# A fitted model's guesses

- RbMg<sub>2</sub>BiO<sub>5</sub> (rubidium magnesium bismuth oxide) (Immm, #71): ML-DFT-r2SCAN isochoric specific heat at 298 K 0.419 J/(g K)
- MgHfSi2 (Amm2): ML-DFT-r2SCAN reflectance (dip in reflectance) 46.3 %